Crystal  Space group  Functional  Result
monoclinic BiO(OLi)  P2₁/m  ML-r²SCAN  zero-point energy (ZPE) 58.8 meV/atom
orthorhombic InCl₃  Pnma  ML-r²SCAN + SOC  linear-in-k valence-band spin-splitting parameter 0.0000 eV Å
tetragonal Zr₂TiAu₄  I4/mmm  ML-r²SCAN  mean atomic volume 18.6 Å3/atom
tetragonal Sc₃Rh₄Cu  P4/mmm  ML-r²SCAN  ε2^inter(2 eV) 16.2